Output of a DFT surrogate for real and hypothetical materials (not first-principles results).

ML-r²SCAN gives In3PtSc4 (P4/mmm) an intraband plasma frequency of 3.70 eV. ML-r²SCAN gives a (010) slab of TaBi3O7 (P-1) (from the bulk band edges) an ionization potential (IP) of 4.71 eV. ML-r2SCAN+rVV10 predicts that 1L WSSe (Se side down) contacted by Zn(10-10) has an unrelaxed W_sep of 0.40 J m⁻². ML-r²SCAN predicts that the (110) surface of Nb (Fm-3m) has a workfunction of 4.53 eV. ML-r2SCAN+rVV10 gives amorphous Ti0.75Hf0.19Y0.06Ox (remark: a learned potential made the glass) an elastic modulus of 129 GPa. ML-r2SCAN with HSE06 band edges predicts that a RhSb/ZnTe(001) Schottky junction (remark: this method failed a lab check) has an n-type Schottky barrier height of 1.43 eV. ML-r²SCAN predicts that Zr7Li8N6 (R3m) has a shear modulus of 48.0 GPa. ML-r2SCAN and r2SCAN+rVV10 predicts that GaS2 (P21) has an ε(0) of 8.6. ML-r2SCAN+rVV10 predicts that C13H9AlBCl6N (P-1) has a conduction-band effective mass of 7.4 m_0. ML-r2SCAN with HSE06 band edges gives N on O's site in AgCu3O2 (R-3m) (in the growth that favours it most) (remark: further charges may be stable) a defect formation energy at mid-gap of 2.90 eV. ML-r²SCAN gives a (112) slab of PtSn6Ti9O8 (P-4m2) an OOH adsorption energy (r2SCAN) of 2.24 eV. ML-r2SCAN with HSE06 band edges gives Y2In on Cd2SeTe(110) (remark: this method failed a lab check) an n-type Schottky barrier height of -0.38 eV. ML-HSE06 gives NiTlF3 (Pm-3m) an estimated band-gap energy of 4.86 eV. ML-r2SCAN+rVV10 with HSE06 band edges gives 1L MoSi2N4 contacted by Ir(111) (remark: this method failed a lab check) an n-type Schottky barrier height of 1.22 eV. an ML model of the study of adsorption in HSE06+D4 (starting from r2SCAN's structures) predicts that a (210) slab of PdSi26C27 (F-43m) has a CO adsorption energy (HSE06+D4) of -2.19 eV. ML-r2SCAN with HSE06 band edges gives interstitial Cu in Y2(CN2)3 (C2/m) (remark: further charges may be stable) a (+/0) charge transition level above the VBM of 2.75 eV. ML-r²SCAN predicts that Zr2CO (I41/amd) has a shear modulus of 138 GPa. an ML model of a dielectric-dependent hybrid with spin–orbit coupling gives the Ca0.5Pb0.5Zr0.75Sn0.25O3–BaHf0.25Sn0.75O3 heterointerface, strained to PrScO3 (001) (remark: this method failed a lab check) a conduction band offset ΔE_c (positive if lower in Ca0.5Pb0.5Zr0.75Sn0.25O3) of -1.16 eV. ML-r2SCAN+rVV10 gives P4/mbm YB4(100) on F-43m ErNiSb(110), fit 2 (remark: this method failed a lab check) a work of interfacial separation of 2.40 J m⁻². ML-r²SCAN predicts that a (10-10) slab of CoLi2Si3 (P63/mmc) has a workfunction of 3.61 eV. ML-r²SCAN predicts that KSr8EuSeO12 (C2) has a shear modulus of 44.4 GPa. ML-RPBE predicts that a (001) slab of RhCo5 (C2/m) has an O adsorption energy (RPBE) of 0.29 eV. ML-HSE06 predicts that the (10-2) surface of Lu2O3 (C2/m) (from the bulk band edges) has an ionization potential (IP) of 7.11 eV. ML-r2SCAN with HSE06 band edges gives a Zr_Y center in YF3 (P63/m) (remark: further charges may be stable) a (+/0) charge transition level above the VBM of 7.74 eV. ML-r²SCAN gives crystalline NbTiN2 on top of HfO2, with 2 O/nm² at the interface (remark: a learned potential made the glass; this method failed a lab check) a gate electrode EWF of 4.41 eV. ML-r2SCAN+rVV10 with HSE06 band edges predicts that a Cr_Ag center in ThAgLa3Se7 (P63) (remark: further charges may be stable) has a (+/0) charge transition level above the VBM of 1.52 eV. ML-r²SCAN gives Y2SrBa2O6 (I4/mmm) an ε(0) of 26.5. ML-HSE06 gives CsRb3Ca4I4Br8 (P21/c) an estimated band-gap energy of 5.17 eV. ML-r2SCAN and r2SCAN+rVV10 predicts that PdHg2CaK3Cl11 (C2/m) has an ε(0) of 7.2. ML-r2SCAN+rVV10 with HSE06 band edges predicts that F-43m CdS(110) on Cmcm Sr2Ta2O7(010) has a valence band offset ΔE_v (positive if lower in Sr2Ta2O7) of 1.80 eV. ML-r²SCAN gives GaNaH4 (I41/amd) an effective mass of holes of 1.53 m_0. ML-r2SCAN+rVV10 gives TiO2(110) (P42/mnm) on LaSe(100) (Fm-3m) (remark: this method failed a lab check) a work of interfacial separation of 1.80 J m⁻².